Machine-learning estimates, not calculations

ML-estimated r2SCAN+rVV10 predicts that Fd3̄m Pd₁₃Te₃(111) on P3̄m1 SrMg₂As₂(0001) (remark: this method failed a lab check: work of separation) has a work of separation (WoS) of 2.27 J/m^2. ML-estimated r2SCAN+rVV10 gives P6/mmm BaAg₅(0001) on I4/mcm potassium azide (100) (remark: this method failed a lab check: work of separation) a work of separation (WoS) of 0.61 J/m^2. ML-estimated r2SCAN+rVV10 predicts that Pnma dicobalt silicide (100) on P6₃mc indium nitride (101̄0) (remark: this method failed a lab check: work of separation) has a work of separation (WoS) of 2.58 J/m^2. ML-estimated r2SCAN+rVV10 predicts that P4/mcc niobium tetratelluride (111) on Fm3̄m vanadium dihydride (110) has a work of separation (WoS) of 1.28 J/m^2. ML-estimated r2SCAN+rVV10 gives Fm3̄m zirconium dodecaboride (110) on R3̄c tellurium trioxide (011̄2) (remark: this method failed a lab check: work of separation) a work of separation (WoS) of 4.95 J/m^2. ML-estimated r2SCAN+rVV10 gives Pm3̄m Na₃OCl(110) on P4₂/nmc hafnium oxide (101) a work of separation (WoS) of 0.53 J/m^2. ML-estimated r2SCAN+rVV10 predicts that P6̄m2 molybdenum phosphide (0001) on C2/c tantalum pentoxide (100) (remark: this method failed a lab check: work of separation) has a work of separation (WoS) of 2.32 J/m^2. ML-estimated r2SCAN+rVV10 predicts that magnesium(0001) on B-terminated magnesium diboride (101̄4) (aluminium diboride type) (remark: this method has passed no lab check, and failed one on pairs that react) has an interfacial cleavage energy of 1.58 J/m^2.